A machine-learned model estimated all of the following values to approximate the stated functional; they are not calculations or measurements. Some random noise has been added.

Checked the estimated HSE06 pair binding energy for Cd occupying one Zr site and W at a site normally held by Zr on neighbouring sites in Hf0.5Zr0.5O2 in hafnia's polar orthorhombic form, with Hf and Zr in alternate (001) planes (remark: all defects neutral) and got about 1.7 eV.
The estimated r2SCAN work of separation after relaxation for the Pd(001)/O-ended PtCoO2(0001) (delafossite structure) interface with C at 7.3 atoms per nm² (remark: not checked against measurements) is 1.05 J/m2.
For the segregation energy (minimum dopant energy over interface sites minus its energy within the semiconductor) for In at a site normally held by Si at the Si(111) face beneath a layer of CaGe2 (CaSi2 type) (remark: an idealized interface), the estimated r2SCAN value is -0.42 eV.
With estimated r2SCAN, the work of separation after relaxation for Pd(111) on orthorhombic perovskite-type SrSnO3(001) with H at a dose of 1.1e15 cm^-2 trapped beneath the film (remark: not checked against measurements) is 0.7 J/m2.
